| Crystal | Space group | Theory | Remark | Result |
|---|---|---|---|---|
| Ca3Zr2TiCl6F12 | No. 14 | ML-r2SCAN+U+rVV10 | - | magnetic moment 0.000 Bohr magnetons per atom |
| Ac2O2S | P-3m1 | ML-r²SCAN | - | E_form (SOC) -3.40 eV per atom |
| La5Zr4In | P4/mmm | ML-r²SCAN | - | Ranganathan–Ostoja-Starzewski anisotropy index 1.02 |
| TiFe8 | No. 139 | ML-r²SCAN | - | dip reflectance 51.5 % |
| Y3Pd2Sn4 | No. 59 | ML-r²SCAN | - | reflectivity for light of wavelength 650 nm 50.0 % |
| K9Ca2Ga7Mo2H18O30 | No. 14 | ML-r2SCAN+U shifted to the HSE06 gap | - | RI at 589 nm (along c) 1.70 |
| amorphous Hf57Ta36Ba7 oxide | - | ML-r2SCAN+rVV10 | a learned potential made the glass | average coordination number of the cations 6.36 |
| Ba4Mn3Ga(P2O7)4 | No. 1 | ML-r2SCAN+U | - | phonon free energy Fph(600 K) -25 meV atom⁻¹ |
| Ca9Lu7Bi2ClO22 | No. 2 | ML-r2SCAN+U | - | estimated volume deformation potential of the minimum direct band gap 0.98 eV |
| Bi2Pd9Ir | No. 123 | ML-r²SCAN | - | lowest free-carrier plasma energy 2.08 eV |
| MgAg7 | No. 225 | ML-r²SCAN | - | atomization energy per atom with SOC 2.83 eV per atom |
| Cs3Ca3Y2ScSe6S3 | No. 2 | ML-r2SCAN+rVV10 | - | density of states effective mass of holes 1.49 m0 |